Properties predicted by machine learning for known or invented materials (not first-principles results):

When F-43m CdSe(110) on P4/nmm SrHCl(001), fit 2 is calculated with ML-r2SCAN+rVV10 with HSE06 band edges, the valence offset (film less substrate) is 0.9 eV. We ran ML-r2SCAN on the (101) surface of Ir5In7 (I4mm) and found that its surface energy is 1.2 J/m². When Dy3S2Br5 (Pnma) is calculated with ML-r2SCAN, the mean electron effective mass is 2.0 electron masses. When an InxGa1−xP (x = 0.6875)/AlxGa1−xAs (x = 0.4375) heterostructure, coherently strained to (001)-oriented GaAs is calculated with ML-HSE06 with spin–orbit coupling (remark: this method failed a lab check), the hole barrier from the first layer into the second is -0.2 eV. We ran ML-r2SCAN on Nb27Se50 (P1) and found that its bulk modulus is 47 GPa. We ran ML-r2SCAN on amorphous Fe81Co16Ti3 (remark: a learned potential made the glass) and found that its formation energy is 0.1 eV/atom. We ran an ML model of the study of a defect (r2SCAN, against HSE06's band edges) on a Zn interstitial defect (Zn_i) in Si2B3O7N (R32) (remark: further charges may be stable) and found that its defect's formation energy in mid-gap, under the growth that favours it is 2.8 eV. When amorphous As36Si16Ge9Te39 is calculated with an ML model of a learned potential, the density is 4.7 g/cm³.